Rough figures, taken from calculations and perturbed at random.

The approximate r²SCAN data give the metastable charge-state transition level (2−/3−) referenced to the VBM for B_{Si}-P_{Si} in beta-trisilicon tetranitride (P63/m) as 5.04 eV.
For the metastable charge-state transition level (5+/4+) referenced to the VBM of N_{O}-H_{i} in monoclinic hafnium(IV) oxide (remark: the host may rearrange around N_O–H_i(+5); N_O–H_i(+5) may not be converged), approximate HSE yields about 1.28 eV.
This section concerns Hf on Zr's site next to interstitial O in monoclinic ZrO2 (P21/c), whose metastable charge-state transition level (2+/+) referenced to the VBM in approximate r²SCAN is about 0.29 eV.
The entry for P on Si's site in HfSiO4 (I41/amd) records the approximate HSE metastable charge-state transition level (0/−) referenced to the VBM as about 4.56 eV.
For reference, the approximate r²SCAN metastable charge-state transition level (−/2−) referenced to the VBM for N_{O}-N_{O} in HfZrO4 (hafnium zirconate) (Pc, alloy with ordered site occupancy) is 1.2 eV.
The metastable charge-state transition level (−/2−) referenced to the VBM for N_{O}-H_{i} in monoclinic zirconium(IV) oxide (P21/c), according to approximate HSE, is about 3.87 eV.
For a vacancy of Te next to interstitial H in ZnTe (F-43m) (remark: the host may rearrange around v_Te–H_i(-1); v_Te–H_i can rearrange into a lower defect), we find the approximate HSE metastable charge-state transition level (0/−) referenced to the VBM to be 0.85 eV.
Approximate HSE puts the metastable charge-state transition level (+/0) referenced to the VBM for Sn_{In}-Va_{Ga} in InGaZnO4 (indium gallium zinc oxide) (P2/m, alloy with ordered site occupancy) (remark: the host may rearrange around Sn_In–v_Ga(+1)) at about 1.84 eV.
Our approximate HSE estimate of the metastable charge-state transition level (−/2−) referenced to the VBM for interstitial H next to interstitial H in beta-Si3N4 (P63/m) is 4.5 eV.
